# Predictions of a model fitted to DFT for possibly hypothetical materials

When a film of Ca<sub>3</sub>W on ZrO<sub>2</sub> is calculated with ML-r²SCAN (remark: a learned potential made the glass), the unrelaxed work of separation is 3.43 J/m².
When hexagonal BeB<sub>12</sub>H<sub>12</sub> (space group No. 171) is calculated with ML-r2SCAN+U and HSE06, the static permittivity is 3.63.
When triclinic TaP<sub>4</sub>S<sub>5</sub>Cl<sub>5</sub> (space group No. 2) is calculated with ML-r2SCAN+rVV10, the bulk modulus is 12.4 GPa.
We ran an ML model of the study of adsorption in HSE06+D4 (starting from r2SCAN's structures) on the (111) facet of cubic Gd-Ta-Ru compound GdTaRu<sub>2</sub> (space group No. 225) and found that its adsorption energy of H2O by HSE06+D4 is -0.98 eV.
We ran ML-r²SCAN on Sn3Mo7O20 (space group C2/c) and found that its estimated band gap is 0.31 eV.
We ran ML-PBEsol+U on tetragonal barium magnesium iron oxide BaMgFe<sub>2</sub>O<sub>5</sub> (space group No. 123) (remark: without LO-TO splitting) and found that its top optical phonon is 690 cm⁻¹.
We ran an ML model of the study of a defect (r2SCAN, against HSE06's band edges) on the H interstitial in monoclinic SnCdCu<sub>2</sub>Se<sub>2</sub>S<sub>2</sub> (space group No. 5) (remark: further charges may be stable) and found that its defect's formation energy in mid-gap, under the growth that favours it is 1.29 eV.
We ran ML-r²SCAN on YIr on InAlAs2(001) and found that its interface energy is -0.26 J/m².
We ran ML-r²SCAN on a dilute Zr solute in Au (space group Fm-3m) and found that its heat of solution from its element is -1.84 eV.
When the N-ended ε-TaN-type TaN(11−21)–Nb(110) interface is calculated with ML-r2SCAN+rVV10 (remark: this method failed a lab check), the work of separation is 4.04 J/m².
When the (110) facet of cubic barium palladium titanium sulfide BaPd<sub>6</sub>TiS<sub>8</sub> (space group No. 200) is calculated with ML-r²SCAN, the adsorption energy of CO by r2SCAN is -1.36 eV.
We ran ML-r²SCAN on MgHg3S4 (space group P-43m) and found that its mean electron mass is 0.108 electron masses.
When an amorphous SiO<sub>2</sub>/HfO<sub>2</sub> stack with an oxide layer whose cations are 50% barium and 50% tantalum is calculated with ML-r²SCAN (remark: a learned potential made the glass; this method failed a lab check; the HfO2 is largely crystalline), the threshold shift is -0.784 V.
When rhombohedral Mo<sub>4</sub>Se<sub>3</sub>SO<sub>24</sub> (space group No. 148) is calculated with ML-r²SCAN, the static permittivity is 15.9.
We ran ML-r2SCAN+rVV10 with HSE06 band edges on the hexagonal Ta<sub>2</sub>AlC(0001)/trigonal Si<sub>3</sub>N<sub>4</sub>(10-10) interface (remark: this method failed a lab check) and found that its electron barrier is 3.67 eV.
We ran ML-r2SCAN+rVV10 on amorphous Hf<sub>0.43</sub>Ta<sub>0.2</sub>Si<sub>0.19</sub>B<sub>0.18</sub>O<sub>2.01</sub> (remark: a learned potential made the glass) and found that its density is 6.42 g/cm³.
When orthorhombic NiNTe (space group No. 71) is calculated with ML-r2SCAN+rVV10, the estimated band gap is 0.00 eV.
We ran an ML model of a dielectric-dependent hybrid+SOC on the interface of Sr<sub>0.5</sub>Pb<sub>0.5</sub>Zr<sub>0.5</sub>Hf<sub>0.5</sub>O<sub>3</sub> with Sr<sub>0.5</sub>Ca<sub>0.5</sub>ZrO<sub>3</sub>, strained to SrTiO<sub>3</sub> (001) (remark: this method failed a lab check) and found that its electron barrier from the first layer into the second is 0.73 eV.
When orthorhombic barium ruthenium silicide BaRu<sub>2</sub>Si<sub>2</sub> (space group No. 38) is calculated with ML-r²SCAN, the estimated band gap is 0.00 eV.
We ran ML-r²SCAN on amorphous Ge<sub>0.53</sub>Mg<sub>0.25</sub>Ta<sub>0.16</sub>Ti<sub>0.06</sub>O<sub>1.83</sub> (remark: a learned potential made the glass) and found that its formation energy is -2.49 eV/atom.
When trigonal barium vanadium oxide Ba<sub>2</sub>VO<sub>3</sub> (space group No. 164) is calculated with ML-r2SCAN+U, the estimated band gap is 1.04 eV.
When a film of Ni<sub>3</sub>Al on HfO<sub>2</sub> is calculated with ML-r²SCAN (remark: a learned potential made the glass; this method failed a lab check), the effective work function is 4.09 eV.
When the (0001) facet of rhombohedral ErGeSe<sub>3</sub> (space group No. 148) is calculated with ML-r2SCAN+rVV10 (remark: 4f levels left out), the ionization potential is 6.53 eV.
When the (0001) facet of trigonal Zr<sub>2</sub>OSb<sub>2</sub> (space group No. 164) is calculated with ML-r²SCAN, the surface energy is 0.05 J/m².